Calculated results with some random noise added

approximate hybrid DFT (HSE06) run on gallium nitride (GaN), fluorine–tin complex (Fᵢ–Sn_Ga) (remark: F_i can rearrange into a lower defect) finished: binding energy (positive if they attract) (Sn_Ga(+1) + F_i(-1) → Sn_Ga–F_i(0)) = 0.51 eV
approximate hybrid DFT (HSE06) run on hexagonal La2O3 (space group P-3m1), O vacancy finished: transition level above valence band (+1/0) = 3.94 eV
approximate hybrid DFT (HSE06) run on rutile SnO2 (space group P42/mnm), Al on Sn's site next to Ga on Sn's site finished: binding energy (positive if they attract) (Fermi level at the conduction band's bottom) = -0.45 eV
approximate hybrid DFT (HSE06) run on aluminum nitride (AlN), hydrogen interstitial finished: transition level above valence band (+1/-1) = 2.48 eV
approximate hybrid DFT (HSE06) run on zinc-blende GaAs (space group F-43m), S on As's site next to Se on As's site finished: binding energy (positive if they attract) (S_As(+1) + Se_As(+1) → S_As–Se_As(+2)) = -0.38 eV
approximate hybrid DFT (HSE06) run on monoclinic HfO₂ (space group P2₁/c), vacancy–sulfur complex (V_O–S_O) (remark: a level of S_O–v_O may be missing) finished: transition level above valence band (0/-2) = 5.47 eV
approximate hybrid DFT (HSE06) run on 2H-WSe₂ (space group P6₃/mmc), vacancy–vacancy complex (V_Se–V_Se) finished: binding energy (positive if they attract) (between neutral defects) = 0.82 eV
approximate hybrid DFT (HSE06) run on BN (space group F-43m), C on N's site next to C on N's site finished: transition level below conduction band (-1/-2) = 3.44 eV